Machine-learning estimates, not calculations

Al2O3 (R-3c), Zn_i, q = 0, corundum by ML-predicted r2SCAN -> diffusion barrier 1.45 eV
bulk hexagonal BN, +2 state of Ru(i) by ML-estimated r2SCAN -> long-range migration barrier 0.65 eV
fcc Al, K substituting Al and migrating via a Al vacancy by surrogate r2SCAN -> kinetic barrier to long-range diffusion 1.65 eV
GaAs (F-43m), +3 state of Hf_i, zinc-blende by surrogate HSE06 -> rate-limiting migration barrier 2.1 eV
GaSb (F-43m), Ag_Ga with a neighbouring V_Ga in the -2 charge state, zinc-blende by ML-estimated r2SCAN -> long-range migration barrier 1.59 eV
SiO2, B atom at an interstitial site in charge state +1, α-quartz by surrogate r2SCAN -> hopping barrier for long-range diffusion 1.55 eV
Si3N4 (P63/m), interstitial Mg diffusion, β-phase, charge 0 by ML-predicted r2SCAN -> kinetic barrier to long-range diffusion 0.35 eV
SiC (F-43m), Fe_Si–V_Si complex with charge -2, 3C by ML-estimated r2SCAN -> activation energy for migration 4 eV